Q: What does ML-r2SCAN+rVV10 give for orthorhombic titanium monosilicide (210) on hexagonal hafnium(10-11), fit 3 (remark: this method failed a lab check)?
A: The work of separation W_sep is 3.6 J/m2.

Task: estimate the ML-r2SCAN+rVV10 result for orthorhombic strontium zirconate (001) on tetragonal Ba4As2O(101) (remark: this method failed a lab check).
Answer: work of separation W_sep 0.9 J/m2

Q: What does ML-r2SCAN+rVV10 give for hexagonal Zr5Ge3(0001) on cubic silver hexafluoroantimonate (110) (remark: this method failed a lab check)?
A: The work of separation W_sep is 4.9 J/m2.

Q: What does ML-r2SCAN+rVV10 give for tetragonal PaAs2(001) on cubic magnesium oxide (100) (remark: this method failed a lab check)?
A: The work of separation W_sep is 0.4 J/m2.